Machine-learning estimates, not calculations

At the surrogate r²SCAN level, Tiᵢ diffusion in Ge (#227) (diamond-cubic, neutral charge state) shows a migration barrier of 1.1 eV.